Machine-learning estimates, not calculations

HfZrO4 in Pc, Lu on Zr's site next to Sc on Hf's site, an ordered alloy by ML-estimated HSE06 → E$_{b}$ for Lu$_{\mathrm{Zr}}^{×}$ + Sc$_{\mathrm{Hf}}^{×}$ ⇌ (Lu$_{\mathrm{Zr}}$-Sc$_{\mathrm{Hf}}$)$^{×}$ (positive if bound) 0.84 eV
wurtzite zinc monoxide, Si–Mn complex (Si$_{\mathrm{Zn}}$–Mn$_{\mathrm{i}}$) by ML-predicted HSE06 → E$_{b}$ for E$_{F}$ at midgap (positive if bound) -1.06 eV
3C-carborundum, Au–K complex (Au$_{\mathrm{C}}$–K$_{\mathrm{i}}$) by surrogate HSE06 (remark: shallow levels aren't counted) → (-/2-) CTL above the VBM 1.75 eV
Al2O3 in R-3c, Cr migration by the interstitial mechanism, corundum, charge +2 by surrogate r²SCAN → migration barrier 3.79 eV